Surrogate-model predictions

{"formula": "PbZrO3(001) [Pbam] deposited on ZnFe2O4(100) [Fd-3m]", "xc": "ML-estimated r²SCAN+rVV10", "interfacial work of separation [J m-2]": 2}
{"formula": "PtSe2(0001) [P-3m1] deposited on CoSn2(101) [I4/mcm]", "xc": "ML-estimated r²SCAN+rVV10", "interfacial work of separation [J m-2]": 0.6}
{"formula": "Co(100) [Fm-3m] deposited on FeNi3(111) [Pm-3m]", "xc": "ML-estimated r²SCAN+rVV10", "interfacial work of separation [J m-2]": 4.6}
{"formula": "Tl(0001) [P6_3/mmc] deposited on Co2Si(100) [Pnma]", "xc": "ML-estimated r²SCAN+rVV10", "interfacial work of separation [J m-2]": 2.2}
{"formula": "ZrIr3(100) [Pm-3m] deposited on BaWO4(001) [I4_1/a]", "xc": "ML-estimated r²SCAN+rVV10", "remark": "this method failed a lab check: work of separation", "interfacial work of separation [J m-2]": 1.7}
{"formula": "NbRh3(100) [Pm-3m] deposited on Nb5Si3(110) [I4/mcm]", "xc": "ML-estimated r²SCAN+rVV10", "interfacial work of separation [J m-2]": 4.6}
{"formula": "RbLaO2(10-14) [R-3m] deposited on Cu2ZnSnS4(100) [I-4]", "xc": "ML-estimated r²SCAN+rVV10", "interfacial work of separation [J m-2]": 0.7}
{"formula": "ScGe2(021) [Cmcm] deposited on Ag2SO4(011) [Fddd]", "xc": "ML-estimated r²SCAN+rVV10", "remark": "this method failed a lab check: work of separation", "interfacial work of separation [J m-2]": 1.4}